{"formula": "Y5AgAu4", "sg": "P4/mmm", "xc": "ML-DFT (r2SCAN)", "bare intraband plasma frequency ħω_p [eV]": 5.07}
{"formula": "Ti5Nb5SnGeTe9", "sg": "R3m", "xc": "ML-r²SCAN+rVV10", "bare intraband plasma frequency ħω_p [eV]": 1.72}